The following values are all machine-learning estimates of the named functional's results, rather than calculations or measurements. Some random noise has been added.

For Sr substituting for Si next to a single Mn interstitial in Si, the pair binding energy (energy of the isolated neutral defects minus that of the neutral pair) expected from surrogate HSE06 is 2.55 eV.
Based on surrogate HSE06, the pair dissociation energy (energy needed to split the neutral pair into isolated neutral defects) for substitutional Ti on the Ge site as a nearest neighbour of an interstitial Al atom in Ge (Fd-3m) is estimated at 0.94 eV.
Applied to the nearest-neighbour configuration of Mg occupying one Ge site and the Co_Si substitutional defect in SiGe, ordered as zinc blende (the real alloy is random), surrogate HSE06 gives the pair dissociation energy (energy needed to split the neutral pair into isolated neutral defects) as about 1.0 eV.
Going by surrogate HSE06, the pairing energy (isolated neutral defects minus neutral pair, positive if bound) for a pair of adjacent defects in Si (Fd-3m) comprising Sc substituting for Si and a substitutional Cl atom should be 3.5 eV.
For the binding energy (neutral pair relative to its separate neutral parts, positive if bound) for the Ca_Si substitutional defect and interstitial Ni on neighbouring sites in SiGe, ordered as zinc blende (the real alloy is random), the surrogate HSE06 value is about 2.0 eV.
Within surrogate HSE06, the pair stabilization energy (energy saved by combining two neutral defects into a neutral complex) for a complex of substitutional Bi on the Ge site and one Hf atom in an interstitial position at nearest-neighbour separation in germanium comes to 0.43 eV.
We consider an interstitial vanadium atom added to a vacancy with three Sn on neighbouring lattice sites in silicon, for which the surrogate HSE06 sequential binding energy (energy with which the preformed neutral cluster holds one further neutral interstitial) is 1.99 eV.
Surrogate HSE06 predicts the defect-pair binding energy for a defect pair in germanium with one Cl atom in place of a host Ge atom next to a single Co interstitial (remark: all defects neutral) to be 1.88 eV.
With exchange and correlation described by surrogate HSE06, the interstitial detachment energy (cost of moving the added interstitial far from the cluster, all species neutral) for an extra Na atom between lattice sites trapped by a cluster of one Bi substituted next to a vacancy in silicon is 2.1 eV.
The table lists the surrogate HSE06 neutral-pair binding energy for the Nb_Ge substitutional defect as a nearest neighbour of a vacancy left by a missing Ge atom in germanium as 2.5 eV.
Surrogate HSE06 neutral-pair binding energy (positive when the pair is more stable than its separate neutral parts) for one B atom in place of a host Si atom and Cd occupying one Ge site in adjacent positions in the SiGe, ordered as zinc blende (the real alloy is random) lattice: 0.49 eV.
The entry for a vacancy decorated with one Se and one Zn on adjacent substitutional sites in germanium records the surrogate HSE06 total binding energy (neutral cluster relative to all its separate neutral parts, positive if bound) as 3.4 eV.
Within surrogate HSE06, the pairwise binding energy for the 1NN complex of substitutional N on the Ge site with F occupying one Ge site in germanium (remark: all defects neutral) comes to 1.98 eV.
Estimated incremental binding energy (separate cluster and interstitial minus the combined complex, all neutral) for Si (Fd-3m) containing Al at an interstitial site attached to a vacancy whose nearest neighbours include three S (surrogate HSE06): 2.66 eV.
The interstitial detachment energy (cost of moving the added interstitial far from the cluster, all species neutral) obtained with surrogate HSE06 for a vacant site bordered by two Mg in substitutional positions in germanium after capturing a single Ti interstitial is 2.2 eV.
